Machine-learning estimates, not calculations

## α-quartz SiO2, complex of As in place of one Si atom and Sc substituting for Si
ML-estimated HSE06 results
binding energy of the 0 complex: 1.41 eV

## monoclinic Ga2O3, B on Ga's site next to Mo on Ga's site
ML-HSE06 results
equilibrium binding energy at the conduction band's bottom: 0.17 eV

## monoclinic HfO2 [P21/c], Al on Hf's site next to interstitial vanadium (V, which isn't a vacancy)
ML-estimated HSE06 hybrid DFT results
E_bind ((Al_Hf–vanadium_i) (q = -2) from Al_Hf (q = -1) + vanadium_i (q = -1), energy cost of separating the pair): 0.34 eV

## wurtzite GaN, complex of Cl replacing a N atom and a W_Ga substitution
surrogate HSE06 results
pair binding energy (Cl_N(+2) + W_Ga(+1) → Cl_N–W_Ga(+3)): -0.78 eV

## monoclinic ZrO2, Ga on Zr's site next to interstitial Li
ML-estimated HSE06 results
binding energy in the neutral charge state: 5.12 eV

## diamond cubic Si [Fd-3m], interstitial Cu next to interstitial H
ML-HSE06 results
binding energy (Fermi level at mid-gap): 0.84 eV

## 4H-SiC [P63mc], Te_Si substitutional defect with a single C interstitial as its nearest neighbour
surrogate HSE06 results
binding energy with pair and constituents neutral: 2.46 eV

## alpha-Al2O3 [R-3c], C at a site normally held by O immediately neighbouring an extra O atom between lattice sites
ML-estimated HSE06 results
defect-pair binding energy for C_O(-1) + O_i(0) → C_O–O_i(-1): 2.2 eV

## wurtzite ZnO [P63mc], complex of the Zr-on-Zn substitution and substitutional Zr on the Zn site at nearest-neighbour separation
ML-predicted HSE06 results
binding energy (attraction positive) for Zr_Zn(+2) + Zr_Zn(+2) + e⁻ → Zr_Zn–Zr_Zn(+3): -1.09 eV

## cubic BN, complex of a H atom at an interstitial site and a Na interstitial
ML-predicted HSE06 results
binding energy of the pair in charge state 0: 1.71 eV